Estimates, from a fitted model

Note that the room-temperature ML-estimated elastic constant c11 of O$_{11}$PbYb$_6$ is 255 GPa.